Predictions of a model fitted to DFT for materials that may not exist (not first-principles results)

Q: What does ML-r2SCAN+rVV10 shifted to the HSE06 gap give for orthorhombic CsMgAuSe2 (Cmme)?
A: The threshold energy for direct absorption of 10 per micrometer is 3.78 eV.

Task: estimate the ML-r2SCAN+U shifted to the HSE06 gap result for tetragonal TiSiVO6 (P42nm).
Answer: threshold energy for direct absorption of 10 per micrometer 3.88 eV

Q: What does ML-r2SCAN shifted to the HSE06 gap give for orthorhombic BaSbO2Cl (Cmcm)?
A: The threshold energy for direct absorption of 10 per micrometer is 5.27 eV.

Task: estimate the ML-r2SCAN+rVV10 shifted to the HSE06 gap result for monoclinic H16C12I3BrN8 (C2/m).
Answer: threshold energy for direct absorption of 10 per micrometer 3.09 eV

Q: What does ML-r2SCAN shifted to the HSE06 gap give for orthorhombic Cs2(NS2)(NS3) (Ima2)?
A: The threshold energy for direct absorption of 10 per micrometer is 3.38 eV.

Task: estimate the ML-r2SCAN shifted to the HSE06 gap result for triclinic CuP3O8 (P-1).
Answer: threshold energy for direct absorption of 10 per micrometer 6.57 eV

Q: What does ML-r2SCAN+U shifted to the HSE06 gap give for Sr2HoMoO6 (P-1)?
A: The threshold energy for direct absorption of 10 per micrometer is 2.96 eV.

Task: estimate the ML-r2SCAN+rVV10 shifted to the HSE06 gap result for MgSb2H4F16 (P-1).
Answer: threshold energy for direct absorption of 10 per micrometer 8.42 eV

Task: estimate the ML-r2SCAN+rVV10 shifted to the HSE06 gap result for triclinic C12H14O2S (P-1).
Answer: threshold energy for direct absorption of 10 per micrometer 4.57 eV

Task: estimate the ML-r2SCAN+rVV10 shifted to the HSE06 gap result for La4SbP2N (Cmcm).
Answer: threshold energy for direct absorption of 10 per micrometer 1.39 eV

Q: What does ML-r2SCAN shifted to the HSE06 gap give for tetragonal Li2EuSiTe4 (I-42m)?
A: The threshold energy for direct absorption of 10 per micrometer is 2.61 eV.

Q: What does ML-r2SCAN shifted to the HSE06 gap give for Gd6Y2ZrP2S18 (P21/m)?
A: The threshold energy for direct absorption of 10 per micrometer is 3.19 eV.

Q: What does ML-r2SCAN+rVV10 shifted to the HSE06 gap give for orthorhombic Ba5P2O2 (Ima2)?
A: The threshold energy for direct absorption of 10 per micrometer is 2.48 eV.

Q: What does ML-r2SCAN shifted to the HSE06 gap give for trigonal Ag6HgF8 (P-31m)?
A: The threshold energy for direct absorption of 10 per micrometer is 3.88 eV.

Q: What does ML-r2SCAN+rVV10 shifted to the HSE06 gap give for triclinic C10H14Br2As2O2Pd (P-1)?
A: The threshold energy for direct absorption of 10 per micrometer is 3.66 eV.

Task: estimate the ML-r2SCAN shifted to the HSE06 gap result for triclinic MoAs2O6 (P-1).
Answer: threshold energy for direct absorption of 10 per micrometer 3.64 eV

Q: What does ML-r2SCAN shifted to the HSE06 gap give for rhombohedral Ra6Ti4CdHgO16 (R3m)?
A: The threshold energy for direct absorption of 10 per micrometer is 4.60 eV.

Q: What does ML-r2SCAN+rVV10 shifted to the HSE06 gap give for C8H7BF3Rb (Pca21)?
A: The threshold energy for direct absorption of 10 per micrometer is 4.41 eV.

Task: estimate the ML-r2SCAN shifted to the HSE06 gap + SOC result for rhombohedral Bi2MgZrO6 (R3).
Answer: threshold energy for direct absorption of 10 per micrometer 3.93 eV

Task: estimate the ML-r2SCAN shifted to the HSE06 gap + SOC result for cubic PuI4 (P-43m).
Answer: threshold energy for direct absorption of 10 per micrometer 1.23 eV

Q: What does ML-r2SCAN+rVV10 shifted to the HSE06 gap give for triclinic C14H17Ta3O3 (P-1)?
A: The threshold energy for direct absorption of 10 per micrometer is 3.74 eV.

Q: What does ML-r2SCAN shifted to the HSE06 gap give for Sr2LaAlGe2O9 (Cmcm)?
A: The threshold energy for direct absorption of 10 per micrometer is 6.20 eV.

Q: What does ML-r2SCAN shifted to the HSE06 gap give for monoclinic MgZnNpO5 (C2/c)?
A: The threshold energy for direct absorption of 10 per micrometer is 4.78 eV.

Q: What does ML-r2SCAN+rVV10 shifted to the HSE06 gap give for Y(SH)S (Pnma)?
A: The threshold energy for direct absorption of 10 per micrometer is 4.26 eV.

Q: What does ML-r2SCAN+rVV10 shifted to the HSE06 gap give for monoclinic Ba3Ga6Br16F8 (Cm)?
A: The threshold energy for direct absorption of 10 per micrometer is 5.57 eV.

Q: What does ML-r2SCAN+U shifted to the HSE06 gap give for triclinic Cd12Co10O27 (P1)?
A: The threshold energy for direct absorption of 10 per micrometer is 3.05 eV.

Task: estimate the ML-r2SCAN+rVV10 shifted to the HSE06 gap result for monoclinic Cd3AsIBr2 (Pm).
Answer: threshold energy for direct absorption of 10 per micrometer 3.18 eV

Task: estimate the ML-r2SCAN shifted to the HSE06 gap result for monoclinic Sr4CaW3Au2O13 (P21).
Answer: threshold energy for direct absorption of 10 per micrometer 3.43 eV

Q: What does ML-r2SCAN shifted to the HSE06 gap give for monoclinic K2SrCaF6 (P21/c)?
A: The threshold energy for direct absorption of 10 per micrometer is 9.65 eV.

Task: estimate the ML-r2SCAN+rVV10 shifted to the HSE06 gap result for triclinic Rb2GePb3Se5 (P-1).
Answer: threshold energy for direct absorption of 10 per micrometer 2.38 eV

Task: estimate the ML-r2SCAN shifted to the HSE06 gap result for Li3La(N3)6 (P-1).
Answer: threshold energy for direct absorption of 10 per micrometer 5.18 eV

Task: estimate the ML-r2SCAN+rVV10 shifted to the HSE06 gap result for B10H10Cl2CuN2 (P21/c).
Answer: threshold energy for direct absorption of 10 per micrometer 5.23 eV